Estimated by a model fitted to DFT

1. diamond cubic Si (Fd-3m), interstitial H next to interstitial Ni: ML-HSE06 (remark: shallow levels aren't counted) (-1/+1) level relative to the valence band maximum 0.63 eV
2. Cu2O (Pn-3m), Ba on Cu's site next to Zr on Cu's site: ML-HSE06 (remark: shallow levels aren't counted) (+1/+2) level relative to the valence band maximum 1.22 eV
3. InGaZnO4 (IGZO) (P2/m), Br–N complex (BrO–NO), long-range-ordered alloy: surrogate HSE06 (remark: shallow levels aren't counted) (+3/+5) level relative to the valence band maximum 0.55 eV
4. 2H-WSe2 (P63/mmc), Ca on W's site next to interstitial Ni: ML-HSE06 (remark: shallow levels aren't counted) (0/+1) level relative to the valence band maximum 0.05 eV